crystal; symmetry; case; method; remark; result
Pd5Pt2Cu; Immm; -; ML-r²SCAN; -; Drude plasma frequency 5.32 eV
InGaO3; P63/mmc; interstitial O, in the growth that favours it most; ML-r²SCAN with HSE06 band edges; further charges may be stable; formation energy with the Fermi level at midgap 3.40 eV
Pt(001) deposited on MgB-terminated aluminium diboride-type MgB2(10−14); -; -; ML-r²SCAN+rVV10; this method failed a lab check; work of interfacial separation per unit area 4.25 J/m²
Zr–β-Ga2O3(100) interface; -; -; ML-r²SCAN with HSE06 band edges; this method failed a lab check; ΦBn 0.13 eV
wurtzite LiCl; -; -; ML-r²SCAN and r²SCAN+rVV10; -; electronic contribution to the dielectric constant 2.42
KAuO2(011) deposited on K2Se3(110); -; -; ML-r²SCAN+rVV10; this method failed a lab check; interface separation energy 0.40 J/m²
In2La6N; Fm-3m, #225; -; ML-r²SCAN; -; predicted band gap 0.00 eV
As2RuRhO6; R-3c; -; ML-r²SCANh; without LO-TO splitting; ω_max(Γ) 772 1/cm
ScY2Li3Se6; C2/m, #12; -; ML-r²SCAN+rVV10, without spin-orbit coupling, averaged at 300 K, over all directions; -; mean hole effective mass mh* 0.71 mₑ
amorphous Si78Al22 oxide; -; -; ML-r²SCAN; a learned potential made the glass; predicted band gap Eg including band-tail states 4.95 eV
ZnHgCu2Br6; C2, #5; -; ML-r²SCAN+rVV10; -; predicted band gap 0.86 eV
SrBiO5As; P-1, #2; -; ML-r²SCAN; -; electron band mass 0.98 mₑ
Mn; I-43m, #217; dilute-limit W incorporation; ML-r²SCAN; -; solution enthalpy referenced to the pure solute element 0.30 eV
MoSi2(110)/ML HfS2 junction; -; -; ML-r²SCAN+rVV10 with HSE06 band edges; this method failed a lab check; ΦBn 0.27 eV
amorphous Zn73La27 oxide; -; -; ML-r²SCAN with HSE06's shift; "a learned potential made the glass; this method failed a lab check"; predicted band gap energy by the Tauc method 3.09 eV
SrAgAs; P63/mmc; (10-12) surface, from the bulk band edges; ML-r²SCAN; -; E_vac − E_VBM 3.09 eV
rock-salt NbN(100) deposited on Pd(100); -; -; ML-r²SCAN+rVV10; this method failed a lab check; interface separation energy 3.05 J/m²
Pt2Ti; Immm, #71; (013)-oriented surface; an ML model of the study of adsorption in HSE06+D4 (starting from r²SCAN's structures); -; O* adsorption energy ΔE_ads (hybrid DFT, HSE06+D4) -1.31 eV
Ti(0001) deposited on rock salt-type NaCl(110); -; -; ML-r²SCAN+rVV10; this method failed a lab check; work of interfacial separation per unit area 0.90 J/m²
ZnTiO3; R-3; -; ML-HSE06; -; electronic contribution to the dielectric constant 4.78
KNbO3/PbHf0.5Zr0.5O3 heterojunction grown on PbTiO3(001); -; -; an ML model of a dielectric-dependent hybrid+SOC; this method failed a lab check; conduction band step from the first layer to the second layer 1.08 eV
Ru; P6_3/mmc, #194; dilute-limit Ag incorporation; ML-r²SCAN; -; solution enthalpy referenced to the pure solute element 2.03 eV
HfMgBi2O6; R3, #146; evaluated at temperature T = 300 K; ML-r²SCAN; -; phonon thermal conductivity of the isotopically pure crystal 2.46 W/(m K)
TaN(10-10) (P-6m2) deposited on CsF(100); -; -; ML-r²SCAN+rVV10; this method failed a lab check; interface separation energy 0.34 J/m²
amorphous hafnium titanium aluminum oxynitride (Hf0.43Ti0.35Al0.22O1.194N0.464); -; -; ML-r²SCAN+rVV10; a learned potential made the glass; mass density (ρ) 6.72 g/cc
RbBr·H2O; Pmma, #51; -; ML-HSE06; -; predicted band gap 5.65 eV
a-As0.53S0.33Si0.11Sb0.03; -; -; ML-r²SCAN+D3; a learned potential made the glass; E_form -0.13 eV/atom
CdLi2GeSe4; I-42m, #121; point defect Ba_Cd; ML-r²SCAN+rVV10 with HSE06 band edges; further charges may be stable; (+/0) level relative to the valence band maximum 0.24 eV
β-In0.5Al1.5O3/β-Ga1.5Al0.5O3 heterojunction grown on β-In0.25Ga1.75O3(−201); -; -; an ML model of a dielectric-dependent hybrid+SOC; this method failed a lab check; valence band step from the second layer to the first layer -0.15 eV
Ag8Ga2Sn; Imm2; -; ML-r²SCAN; -; shear modulus μ 23.5 GPa
TaC(100)/ML WSi2N4 junction; -; -; ML-r²SCAN+rVV10 with HSE06 band edges; this method failed a lab check; ΦBn 0.39 eV
CdZn6Y2Cs2Te11; Pbca, #61; -; ML-HSEsol; without LO-TO splitting; ω_max(Γ) 230 1/cm